At the ML-DFT-r2SCAN level, BiInTeO6 in P312 shows an αel of 16.3 Å³ per formula unit.